{"compound": "Bi2MgO6", "space_group": "P42/mnm", "system": "interstitial H", "method": "ML-DD-RSH-CAM", "remark": "further charges may be stable", "transition level above valence band (+1/0) [eV]": 1.74}
{"compound": "rhombohedral PtTe(0001) on a hexagonal Sc2O2S(0001) substrate", "method": "ML-r²SCAN+rVV10 with HSE06 band edges", "remark": "this method failed a lab check", "electron barrier [eV]": 2.04}